About these data: all values are estimated by a machine-learned model of the named method and are neither calculated nor measured. Some random noise has been added.

The ML-HSE06 value of the incremental binding energy (separate cluster and interstitial minus the combined complex, all neutral) for one C atom in an interstitial position bound to a vacancy whose nearest neighbours include four Te in germanium is 0.9 eV.
ML-HSE06 predicts the interstitial detachment energy (cost of moving the added interstitial far from the cluster, all species neutral) for one Zn atom in an interstitial position held at a monovacancy with three Zn substituted in its first shell in Si to be 3.2 eV.
[ML-HSE06] The interstitial binding energy (relative to the existing neutral cluster and a distant neutral interstitial, positive if bound) for silicon containing a single W interstitial attached to the Ga2V complex is 2.7 eV.
Density functional theory with ML-HSE06 puts the pair stabilization energy (energy saved by combining two neutral defects into a neutral complex) for Ca substituting for Ge adjacent to a vacant Si site in SiGe at about 2.9 eV.
When a single Co atom replacing Ge with a single Bi atom replacing Ge as its nearest neighbour in Ge is treated with ML-HSE06, the pair binding energy (neutral charge states, negative if unbound) is about 1.3 eV.
